Estimates from a network trained on simulations for real and hypothetical materials

| Compound | Symmetry | Theory | Result |
|---|---|---|---|
| ordered Cd0.75Hg0.25S | #215 | ML-HSE06 hybrid DFT | optical permittivity ε_opt 5.73 |
| Hg1 O6 Pa1 Ta1 | #149 | ML-r2SCAN meta-GGA | optical permittivity ε_opt 5.09 |
| Cr3 Mg2 Nb1 O30 V9 Y1 | #2 | ML-r²SCAN+U and HSE06 | optical permittivity ε_opt 5.00 |
| MgTi2O4 | P21 | ML-r²SCAN+U and HSE06 | optical permittivity ε_opt 4.39 |
| F4 O3 Ta1 V1 | #156 | ML-HSE06 hybrid DFT | optical permittivity ε_opt 2.96 |
| Ca1 F6 Li1 Na1 | #11 | ML-r²SCAN+U and HSE06 | optical permittivity ε_opt 2.35 |
| Cs5 Rb19 Te12 | #189 | ML-r2SCAN meta-GGA | high-frequency dielectric constant ε∞ (r2SCAN) 3.57 |
| F8 Ga2 Mn1 | #12 | ML-HSE06 hybrid DFT | optical permittivity ε_opt 2.21 |
| O7 Sn1 Ti3 | #11 | ML-r²SCANh | optical permittivity ε_opt 5.84 |
| RaVO2(O2) | P-1 | ML-HSE06 hybrid DFT | optical permittivity ε_opt 3.29 |
| Er1 Li1 S2 | #59 | ML-r2SCAN meta-GGA | high-frequency dielectric constant ε∞ (r2SCAN) 5.42 |
| potassium nitrate | #160 | ML-HSE06 hybrid DFT | optical permittivity ε_opt 2.12 |
| Co4 Mg6 Mn3 O23 Sn3 | #62 | ML-r²SCAN+U and HSE06 | optical permittivity ε_opt 4.36 |
| C13H13NO5 | #7 | ML-HSE06 hybrid DFT | optical permittivity ε_opt 2.77 |
| Mg1 O8 V4 | #194 | ML-HSE06 hybrid DFT | optical permittivity ε_opt 5.75 |
| ZrO(SeO3) | Pnma | ML-r2SCAN meta-GGA | optical permittivity ε_opt 3.79 |